Ge₀.₅Si₀.₅–Sn₀.₀₆₂₅Ge₀.₉₃₇₅ heterointerface, pseudomorphic on GaAs(001) by ML-HSE06 + spin-orbit coupling (remark: this method failed a lab check) => hole barrier from the first layer into the second -0.50 eV
CdTe–Mg₀.₇₅Cd₀.₂₅Te heterointerface, pseudomorphic on CdSe₀.₁₈₇₅Te₀.₈₁₂₅(110) by ML-HSE06 + spin-orbit coupling (remark: this method failed a lab check) => hole barrier from the first layer into the second 0.55 eV
GaSb₀.₃₁₂₅As₀.₆₈₇₅–Al₀.₈₇₅Ga₀.₁₂₅As₀.₃₁₂₅Sb₀.₆₈₇₅ heterointerface, pseudomorphic on InP(001) by ML-HSE06 + spin-orbit coupling (remark: this method failed a lab check) => hole barrier from the first layer into the second 0.14 eV
AlAs0.25P0.75/In0.25Al0.75As0.8125P0.1875 on GaAs0.8125P0.1875(001) by ML-HSE06 + spin-orbit coupling (remark: this method failed a lab check) => hole barrier from the first layer into the second -0.48 eV
Al0.0625Ga0.9375Sb/Si0.71875Ge0.28125 on InP(001) by ML-HSE06 + spin-orbit coupling (remark: this method failed a lab check) => hole barrier from the first layer into the second 0.55 eV
Al₀.₂₅In₀.₇₅As–In₀.₅Al₀.₅As₀.₅₆₂₅Sb₀.₄₃₇₅ heterointerface, pseudomorphic on InAs(001) by ML-HSE06 + spin-orbit coupling (remark: this method failed a lab check) => hole barrier from the first layer into the second -0.17 eV
In₀.₂₅Ga₀.₇₅As₀.₇₅P₀.₂₅–Cd₀.₇₅Zn₀.₂₅Se heterointerface, pseudomorphic on InAs(001) by ML-HSE06 + spin-orbit coupling (remark: this method failed a lab check) => hole barrier from the first layer into the second 0.90 eV
In₀.₁₂₅Al₀.₃₁₂₅Ga₀.₅₆₂₅N–In₀.₁₈₇₅Al₀.₅Ga₀.₃₁₂₅N heterointerface, pseudomorphic on GaN(0001) by ML-HSE06 + spin-orbit coupling (remark: this method failed a lab check) => hole barrier from the first layer into the second 0.05 eV
GaP–Ge₀.₀₃₁₂₅Si₀.₉₆₈₇₅ heterointerface, pseudomorphic on GaAs(110) by ML-HSE06 + spin-orbit coupling (remark: this method failed a lab check) => hole barrier from the first layer into the second -0.23 eV
CdSe₀.₁₈₇₅S₀.₈₁₂₅–Ge₀.₉₆₈₇₅Si₀.₀₃₁₂₅ heterointerface, pseudomorphic on GaAs(110) by ML-HSE06 + spin-orbit coupling (remark: this method failed a lab check) => hole barrier from the first layer into the second -1.67 eV
In₀.₁₈₇₅Ga₀.₈₁₂₅As₀.₀₆₂₅Sb₀.₉₃₇₅–MgTe₀.₅₆₂₅Se₀.₄₃₇₅ heterointerface, pseudomorphic on InP(001) by ML-HSE06 + spin-orbit coupling (remark: this method failed a lab check) => hole barrier from the first layer into the second 1.72 eV
Ga₀.₆₈₇₅In₀.₃₁₂₅As–Ga₀.₃₁₂₅In₀.₆₈₇₅As heterointerface, pseudomorphic on InP(001) by ML-HSE06 + spin-orbit coupling (remark: this method failed a lab check) => hole barrier from the first layer into the second 0.02 eV
Ge₀.₇₁₈₇₅Si₀.₂₈₁₂₅–ZnS₀.₅Se₀.₃₁₂₅Te₀.₁₈₇₅ heterointerface, pseudomorphic on GaAs(110) by ML-HSE06 + spin-orbit coupling (remark: this method failed a lab check) => hole barrier from the first layer into the second 1.25 eV
In₀.₂₅Al₀.₄₃₇₅Ga₀.₃₁₂₅N–Ga₀.₂₅Al₀.₇₅N heterointerface, pseudomorphic on GaN(10−10) by ML-HSE06 + spin-orbit coupling (remark: this method failed a lab check) => hole barrier from the first layer into the second 0.36 eV
In₀.₂₅Ga₀.₇₅As₀.₁₈₇₅P₀.₈₁₂₅–Ga₀.₄₃₇₅In₀.₅₆₂₅P heterointerface, pseudomorphic on GaAs(001) by ML-HSE06 + spin-orbit coupling (remark: this method failed a lab check) => hole barrier from the first layer into the second 0.13 eV
Al₀.₈₇₅Ga₀.₁₂₅As₀.₆₂₅P₀.₃₇₅–GaAs heterointerface, pseudomorphic on GaAs(001) by ML-HSE06 + spin-orbit coupling (remark: this method failed a lab check) => hole barrier from the first layer into the second -0.64 eV